Estimates from a network trained on simulations for known or invented materials (not calculations)

When Zr2TaPt9 (P4/mmm) is calculated with ML-DFT-r2SCAN, the unscreened free-carrier plasma energy ħω_p is 2.60 eV.

We ran ML-r2SCAN+rVV10 on Pt(001)/Ta-ended Ta2N(10−11) (ε-Fe2N type) (remark: this method failed a lab check) and found that its Young–Dupré contact angle is 2 deg.

When a TaBO4(110)/MgSiAs2(101) stack is calculated with ML-r2SCAN+rVV10, the minimum atom–atom distance between film and substrate is 1.93 Å.

When Ni(NH3)4(OCN)2 (C2/m) is calculated with ML-r2SCAN+rVV10 shifted to the HSE06 gap, the absorption threshold for vertical transitions at α = 10 μm⁻¹ is 5.62 eV.

When Ta4NSe3 (Cmmm) is calculated with ML-DFT-r2SCAN, the bulk modulus is 121 GPa.

We ran ML-r2SCAN+rVV10 on NaKThBr6 (P-31c) and found that its heat of formation with spin-orbit effects included is -1.92 eV atom⁻¹.

When P63mc AlN(10-10) on P42/mcm AgTaF6(102) is calculated with ML-r2SCAN+rVV10 with HSE06 band edges, the conduction-band edge of AlN above that of AgTaF6 is 1.39 eV.

We ran ML-HSE06 with spin–orbit coupling on Sn/Si0.8125Ge0.1875, pseudomorphic on Ge(110) and found that its estimated band gap of Sn is 0.299 eV.